Estimates, from a fitted model

Columns: ML-estimated heat conductivity [W/mK]; ML-estimated coefficient of linear thermal expansion [×10⁻⁶ K⁻¹]; ML-estimated average volume per atom [Å^3]
Ca3Be2Cl10 1.60 22.6 25.2
NaCa2LaZr3O10 1.88 9.7 13.62
K2SrMgV2O8 (C2/c) 2.21 16.4 14.74
BGeSbO<sub>6</sub> 14.6 6.0 11.01
NaCo(WO4)2 2.36 12.3 11.77
Mn<sub>4</sub>Sb<sub>4</sub>Si 4.09 14.7 21.9
CO<sub>3</sub>Sc 8.9 9.1 10.76
Ce<sub>0.32</sub>Nd<sub>0.68</sub>O<sub>1.875</sub> 4.06 9.8 14.52
Sm3Ga5S12 1.52 10.6 21.9
Ga<sub>2</sub>Ni 73 14.4 14.82
Gd<sub>2.99</sub>Nd<sub>0.01</sub>Sc<sub>1.994</sub>Cr<sub>0.006</sub>Ga<sub>3</sub>O<sub>12</sub> 3.78 7.9 12.66
TaCu<sub>2</sub>MoO<sub>6</sub> 2.05 8.6 12.05
In<sub>6</sub>Sn<sub>3</sub>PtS<sub>17</sub> 1.85 12.1 22.4
Ca1.004Mg0.982Fe0.011Mn0.003C2Se0.12O5.88 5.0 13.1 10.83
Sb<sub>8</sub>Pb<sub>5</sub>O<sub>17</sub> (C2/c) 1.55 13.3 17.83
YbMn<sub>2</sub>Bi<sub>2</sub> 2.92 13.9 28.0
La<sub>6</sub>TbN<sub>3</sub>O<sub>6</sub> (Cmcm) 1.68 10.5 16.95
Cs3Ge 0.54 42.2 56.3
MnSiSe<sub>3</sub> 3.15 11.8 23.3
AlV3Cl6O6 2.09 19.3 20.4
Ca<sub>0.15</sub>Eu<sub>0.85</sub>Zn<sub>2</sub>Ge<sub>2</sub> (I4/mmm) 10.1 17.3 20.2
ordered Cl<sub>1.5</sub>I<sub>0.5</sub>Sn 0.65 27.2 29.3
CsLiS 1.17 30.6 26.5
Zr0.9Fe0.1RuSb 5.4 8.9 19.23
Ag3S4O 0.55 17.8 20.2
MgAg<sub>6</sub>O<sub>4</sub> 1.53 10.6 14.92
La<sub>6</sub>MoO<sub>12</sub> 2.12 9.9 15.83
CsRh (Pbam) 7.2 28.4 38.2
TmCoSi 7.2 10.9 16.21
CsAg<sub>2</sub>Br<sub>3</sub> 0.170 35.3 32.8
Ba<sub>0.1</sub>Ca<sub>0.9</sub>F<sub>2</sub> 4.91 19.9 14.14
Nb<sub>7</sub>Se<sub>10</sub> 1.86 12.5 20.5